crystal  space group  method  B0 [GPa]
CsLi5Be8S11  P-1  ML-r2SCAN meta-GGA  49
K2Sc6Te9  P-31m  ML-r2SCAN+rVV10  34
tetragonal Ca4AuSb2  I-42d  ML-r2SCAN meta-GGA  41
orthorhombic KTl2In9S12  Pmm2  ML-r2SCAN meta-GGA  30
tetragonal Zn4InAg3Pd16  P4/m  ML-r2SCAN meta-GGA  161
tetragonal Ba4TiTe3O12  P4/mmm  ML-r2SCAN meta-GGA  98
monoclinic Y16Mg9Ga4Pt6Rh2  C2/m  ML-r2SCAN meta-GGA  71
tetragonal Zr16GeTe16  I4_122  ML-r2SCAN meta-GGA  83
Li3MgB6C6  P-31m  ML-r2SCAN meta-GGA  138
MgAg6In2  P42/mnm  ML-r2SCAN meta-GGA  88
trigonal La2W3O12 (lanthanum(III) tungstate)  P31m  ML-r2SCAN+U  51
Ca5Mn13Ge5  Imma  ML-r2SCAN meta-GGA  56
monoclinic Sr4CoSi10N10  C2/m  ML-r2SCAN meta-GGA  128
monoclinic Pr3TmS3  Pm  ML-r2SCAN meta-GGA  77
SrSeO3  P21/m  ML-r2SCAN+rVV10  65
SrCoIO6  P312  ML-r2SCAN meta-GGA  111